formula  method  remark  ΔEf [eV per atom]
a-Al–Ta–Hf–O (32.8 at.% Al, 3.8 at.% Ta, 1.5 at.% Hf and 61.8 at.% O)  ML-r²SCAN+rVV10  a learned potential made the glass  -3.22
amorphous Ti92Ni8 oxide  ML-r²SCAN+rVV10  a learned potential made the glass  -3.19